Na4AlGa3Mo8O32 (space group P-1) by ML-r2SCAN meta-GGA -> electron effective mass 10.7 m_e